Estimated by a model fitted to DFT

At the estimated r2SCAN+rVV10 level, cubic V₃Si(100) with a hexagonal Be(101̄1) overlayer shows a work of separation of 3.49 J/m^2.
According to estimated r2SCAN+rVV10, Pmmn TaNi3(100) on Pna21 MgGeN2(100) (remark: this method failed a lab check: work of separation) has a work of separation of 3.1 J/m^2.
According to estimated r2SCAN+rVV10, rhombohedral KYS₂(101̄4) with a C49 ZrSi₂(001) overlayer (remark: this method failed a lab check: work of separation) has a work of separation of 0.63 J/m^2.
At the estimated r2SCAN+rVV10 level, cubic CuI(100) with a kesterite Cu₂ZnGeTe₄(100) overlayer shows a work of separation of 0.54 J/m^2.